Surrogate-model predictions

## monoclinic InTaO4(010) on a cubic C(110) substrate
surrogate r2SCAN+rVV10 results
ideal work of separation: 2.3 J m-2